Calculated results with some random noise added

{"formula": "2H-MoS2", "sg": "P63/mmc", "case": "complex of a niobium atom occupying a molybdenum site and a missing molybdenum atom", "xc": "approximate HSE06", "remark": "Nb_Mo–v_Mo(-3) may not be converged", "transition level above valence band (-2/-3) [eV]": 0.64}
{"formula": "α-quartz SiO2", "case": "C on O's site next to interstitial F", "xc": "approximate HSE06", "remark": "C_O–F_i(-3) can rearrange into a lower defect; C_O–F_i(-3) may not be converged; C_O–F_i can rearrange into a lower defect; F_i can rearrange into a lower defect", "pair binding energy for a Fermi level at the conduction band's bottom [eV]": -0.67}